Panel (b): AlErF6, room-temperature ML-estimated volume per atom 14.85 Å³.